## Ca2BrCl3 (Pnma), at 300 K
ML-r2SCAN+rVV10 results
lattice thermal conductivity κ_pure of isotopically pure material: 1.31 W/mK

## TaLiCs2S4 (Fddd), at 300 K
ML-r2SCAN+rVV10 results
lattice thermal conductivity κ_pure of isotopically pure material: 0.53 W/mK

## Bi2Sr2O2Se3 (C2/m), at 300 K
ML-r2SCAN+rVV10 results
lattice thermal conductivity κ_pure of isotopically pure material: 1.64 W/mK

## Al4TeSe5 (R3m)
ML-DFT (r2SCAN) results
isotropic average of the lattice thermal conductivity tensor at 300 K without isotopic disorder (phonon Boltzmann equation, r2SCAN meta-GGA): 7.0 W/mK

## Cr8Mn3ZnS16 (R3m)
ML-r2SCAN+rVV10 results
isotropic average of the lattice thermal conductivity tensor at 300 K without isotopic disorder (phonon Boltzmann equation, r2SCAN meta-GGA): 15.2 W/mK

## Cu3Ga3Na2Sb2Se5S5 (P2_1/c), at 300 K
ML-DFT (r2SCAN) results
lattice thermal conductivity κ_pure of isotopically pure material: 1.04 W/mK

## AlBaPO5 (P-1)
ML-DFT (r2SCAN) results
isotropic average of the lattice thermal conductivity tensor at 300 K without isotopic disorder (phonon Boltzmann equation, r2SCAN meta-GGA): 2.75 W/mK

## YBrF2 (C2/m), at 300 K
ML-DFT (r2SCAN) results
lattice thermal conductivity κ_pure of isotopically pure material: 2.17 W/mK